formula, space group, system, theory, remark, result
film of orthorhombic NiSi (001) on cubic InAs (110), -, -, ML-r²SCAN+rVV10 with HSE06 band edges, this method failed a lab check, n-type Schottky barrier height -0.3 eV
amorphous SiO2/HfO2 interface with 3.6×10¹⁴ zirconium atoms per cm² added as an oxide layer, -, -, ML-DFT-r2SCAN, a learned potential made the glass; this method failed a lab check; the HfO2 is largely crystalline, threshold voltage shift -0.09 V
amorphous SiO2–HfO2 dielectric stack incorporating a layer of Ag–Mo–O with cation fractions of 50% Ag and 50% Mo, -, -, ML-DFT-r2SCAN, a learned potential made the glass; this method failed a lab check; the HfO2 is largely crystalline, threshold voltage shift -0.68 V
amorphous Ti56La44 oxide, -, -, ML-r²SCAN+rVV10, a learned potential made the glass, ρ 5.1 g/cm^3
In0.42Se0.42Te0.16 glass, -, -, ML-r²SCAN with HSE06's shift, a learned potential made the glass; this method failed a lab check, predicted Tauc gap 1.0 eV
Lu0.53Hf0.47Ox glass, -, -, ML-r²SCAN with HSE06's shift, a learned potential made the glass; this method failed a lab check, predicted Tauc gap 5.4 eV
amorphous SiO2–HfO2 dielectric stack incorporating a layer of V–Be–O with cation fractions of 75% V and 25% Be, -, -, ML-DFT-r2SCAN, a learned potential made the glass; this method failed a lab check; the HfO2 is largely crystalline, threshold voltage shift -0.09 V
Si0.58B0.4Ti0.02Ox glass, -, -, ML-DFT-r2SCAN, a learned potential made the glass, static relative permittivity 3.6
YFeSO4, R3m, -, ML-HSE06 with spin-orbit coupling, -, predicted bandgap 3.1 eV
cadmium iodide, "P-3m1, trigonal", temperature: 300, ML-r²SCAN+rVV10, -, "Tr(κL)/3 of the isotopically pure material at room temperature (BTE, r2SCAN functional) 1.1 W/m-K"
La6P3SeS2(11-2) surface, "C2/m, monoclinic", -, ML-r²SCAN+rVV10, -, specific surface energy 0.8 J m-2
AuPdSi(110) surface, "F-43m, cubic", -, ML-DFT-PBEsol, -, specific surface energy 1.0 J m-2